Machine-learning estimates, not calculations

According to surrogate HSE06, the nearest-neighbour pair of interstitial Cl and Zn substituting for Ga in beta-Ga2O3 (C2/m) (remark: shallow levels aren't counted) has a +1/0 level below the conduction band minimum of 3.53 eV. At the surrogate HSE06 level, the Mg_Al-P_O complex in α-Al2O3 (remark: shallow levels aren't counted) shows an energy of the +1/0 transition below the conduction band bottom of 5.57 eV.